Machine-learning estimates, not calculations

hafnium silicate (I41/amd), Ti–Na defect pair (TiSi–NaSi); surrogate HSE06; binding energy (positive if they attract) (between neutral defects): 0.45 eV
aluminum nitride, N–Fe defect pair (N_i–Fe_Al); estimated HSE06; binding energy (positive if they attract) (Fe_Al(0) + N_i(+1) → Fe_Al–N_i(+1)): 0.63 eV
hexagonal lanthana, K–Nb defect pair (K_i–Nb_La); surrogate HSE06; binding energy (positive if they attract) (Nb_La(-1) + K_i(+1) → Nb_La–K_i(0)): 0.52 eV
gallium arsenide, Be–W defect pair (Be_i–W_Ga); ML-predicted HSE06; binding energy (positive if they attract) (Fermi level at the conduction band's bottom): 0.97 eV
CuAu-I ordered In0.5Ga0.5As, Si–Sc defect pair (SiIn–ScGa), an ordered alloy; estimated HSE06; binding energy (positive if they attract) (between neutral defects): 0.08 eV
h-boron nitride (P63/mmc), P–F defect pair (PN–FN); ML-estimated HSE06; binding energy (positive if they attract) (F_N(-2) + P_N(0) → F_N–P_N(-2)): 1.56 eV
β-gallium(III) oxide (C2/m), Cl–Y defect pair (Cl_i–Y_Ga); ML-estimated HSE06; binding energy (positive if they attract) (between neutral defects): 0.38 eV
corundum (aluminum oxide), vacancy–Be defect pair (VO–BeAl); ML-HSE06; binding energy (positive if they attract) (Be_Al(0) + v_O(+2) → Be_Al–v_O(+2)): 1.25 eV